These calculated values have been blurred a little, so none is exact

approximate HSE06 run on wurtzite AlN, complex of a Si_Al substitution and a Ti_Al substitution finished: 0/-1 ionization level above the VBM = 5.77 eV
approximate HSE06 run on Hf0.5Zr0.5O2 in hafnia's polar orthorhombic form, with Hf and Zr in alternate (001) planes, single Mg atom replacing Hf and a single Ta atom replacing Hf side by side finished: -1/-2 thermodynamic level (from VBM) = 5.08 eV
approximate HSE06 run on 4H-SiC, 1NN complex of an interstitial F atom with one Ge atom in place of a host Si atom finished: thermodynamic charge transition level (+1/-1) from the valence band = 0.43 eV
approximate HSE06 run on α-quartz SiO2, C_O substitution next to Ga on the Si site (remark: C_O–Ga_Si can rearrange into a lower defect) finished: thermodynamic charge transition level (-1/-2) from the valence band = 5.55 eV
approximate HSE06 run on m-HfO2, Ca_Hf-Lu_Hf complex (remark: the host may rearrange around Ca_Hf–Lu_Hf(0); the host may rearrange around Ca_Hf–Lu_Hf(-1)) finished: 0/-1 ionization level above the VBM = 1.07 eV
approximate HSE06 run on rock-salt MgO, vacant O site paired with N at a site normally held by O at nearest-neighbour distance finished: transition level above valence band (+1/0) = 2.98 eV
approximate HSE06 run on HfSiO4 in I41/amd, complex of substitutional boron on the silicon sublattice and titanium replacing a hafnium atom finished: transition level above valence band (-2/-3) = 6.24 eV
approximate HSE06 run on wurtzite GaN in P63mc, Mn on Ga's site next to interstitial F (remark: Mn_Ga–F_i can rearrange into a lower defect) finished: transition level above valence band (+2/+1) = 0.19 eV